# Output of a DFT surrogate (not first-principles results)

[ML-r²SCAN+rVV10] a-(In₂O₃)₀.₄₃₉(GeO₂)₀.₅₁₈(HfO₂)₀.₀₄₃ (remark: a learned potential made the glass): elastic modulus (E) = 98 GPa
[ML-r2SCAN meta-GGA] TbPtZn (space group Pnma): B_0 = 114 GPa